Crystal & Space group & System & Theory & Remark & Result \\
\hline
BL Ag$_3$Se$_2$O$_6$Br$_2$ & - & - & ML-r2SCAN+rVV10 & this method failed a lab check & ideal work of separation 0.28 J/m^2 \\
amorphous Si90La10 oxide & - & - & ML-r2SCAN+rVV10 & a learned potential made the glass & tensile modulus 65 GPa \\
CFe$_4$(111) surface & Fdd2 & - & ML-r²SCAN & - & r²SCAN adsorption energy of H -0.8 eV \\
Ag2Al2Se3S & C2 & Co on Al's site & ML-HSE06 & further charges may be stable & E(+/0) - E$_{VBM}$ 0.0 eV \\
amorphous Si75Y19Ti6 oxynitride with 22% N & - & - & an ML model of a learned potential & - & mass density (ρ) 3.1 g/cc \\
cubic KMgF$_3$(100)/cubic BaMoO$_3$(111) interface, lattice match 4 & - & - & ML-r2SCAN+rVV10 & this method failed a lab check & work of separation W$_{sep}$ 1.5 J/m^2 \\
HfNbSi2Ge2 & P1 & - & ML-r2SCAN, quasi-harmonic to first order & - & average linear CTE at room temperature (r2SCAN) 9 ×10⁻⁶ K⁻¹ \\
PbSe$_2$Sr$_2$Te(001) surface & I4/mmm & from the bulk band edges & ML-HSE06 & - & ionization energy 4.6 eV \\
ClH$_3$Mn$_2$O$_3$ & C2/m & - & ML-r2SCAN+U and HSE06 & - & ε$_s$ 7 \\
BaRh$_9$Y$_2$ & R-3m & - & ML-r²SCAN & - & enthalpy of formation -0.4 eV per atom \\
Mg$_2$Rh$_3$Si$_5$(100) surface & Ibam & - & ML-r²SCAN & - & surface energy per unit area 1.3 J/m^2 \\
amorphous Ge21Si21Se29S29 & - & - & ML-HSE06 & a learned potential made the glass & predicted E$_g$ (without band tails) 2.6 eV \\
Ge$_2$SSe$_3$ & P2$_1$/m & - & ML-r2SCAN+rVV10 & - & enthalpy of formation -0.3 eV per atom \\
GaO$_2$Ra & Cm & at 300 K & ML-r²SCAN & - & lattice contribution to thermal conductivity in the isotopically pure limit 2.4 W/m-K \\
Ba2YNbO6 & I4/m & - & ML-r2SCAN+U & - & modulus of rigidity (G) 73 GPa \\
Zr2Ag3Ga & R-3m & (02-21) surface & ML-r²SCAN & - & surface energy per unit area 1.4 J/m^2 \\
FrCs2Sc3O6 & R-3m & Mg on Sc's site & ML-r2SCAN with HSE06 band edges & further charges may be stable & E(+/0) - E$_{VBM}$ 0.6 eV \\
a-Y$_{0.73}$W$_{0.12}$Ti$_{0.1}$Si$_{0.05}$O$_x$ & - & - & ML-r2SCAN with HSE06's shift & a learned potential made the glass; this method failed a lab check & predicted optical band gap E$_g$ from the Tauc plot 4.4 eV \\
InGaP (In fraction 0.25)/Al$_{0.6875}$Ga$_{0.3125}$As$_{0.625}$P$_{0.375}$ heterojunction, strained to GaAs (001) & - & - & ML-HSE06 with spin–orbit coupling & this method failed a lab check & conduction band offset ΔE$_c$ (positive if lower in the first layer) -0.1 eV \\
thorium(IV) oxide(001) surface & Pbca & - & ML-r²SCAN & - & ionization energy 6.0 eV \\
In$_4$Ni$_3$Pt$_9$Sc$_2$ & I4/mmm & - & ML-r²SCAN & - & enthalpy of formation -0.7 eV per atom \\
CuPd(110) deposited on CeO$_2$(110) (fluorite structure) & - & - & ML-r2SCAN+rVV10 with HSE06 band edges & - & φ$_{Bn}$ 1.1 eV \\
Ca$_4$Mg$_3$Pb$_8$S$_8$Se$_3$Te$_4$(10-1) surface & C2/m & from the bulk band edges & ML-HSE06 & - & ionization energy 4.5 eV \\
F$_5$Ga$_2$H$_5$Ni$_2$ & R3m & - & ML-r²SCAN & without LO-TO splitting & highest optical phonon frequency at Γ 2128 cm⁻¹ \\
CuAu(101) deposited on KCl(110) (rock salt structure) & - & - & ML-r2SCAN+rVV10 & this method failed a lab check & work of separation W$_{sep}$ 0.5 J/m^2 \\
B$_3$FeO$_6$ & P6$_3$/mmc & - & ML-r²SCAN & - & bulk elastic modulus 98 GPa \\
Fdd2 PtF4(100) on Pbcn MgNb2O6(100) & - & - & ML-r2SCAN+rVV10 with HSE06 band edges & - & valence band offset ΔE$_v$ (positive if lower in the substrate) -1.1 eV \\
Ag$_4$BGa & Pmmm & - & ML-r²SCAN & - & bare plasma frequency ω$_{pl}$ 6.1 eV \\
CdTe(001) contacted by CaBi$_2$ & - & - & ML-r²SCAN & - & interfacial energy σ -0.7 J/m^2 \\
a-Er$_2$Ti$_2$O$_7$/GaN gate stack & - & - & ML-r2SCAN with hybrid band edges & a learned potential made the glass; this method failed a lab check; 4f levels left out & conduction band offset (CBO, the insulator minus the semiconductor) 1.0 eV \\
MnPd$_6$Ti & P-1 & - & ML-r²SCAN & - & bare plasma frequency ω$_{pl}$ 3.2 eV \\
CePtCl6 & C2/m & - & ML-r2SCAN+rVV10 & - & hole mass 3 m_0 \\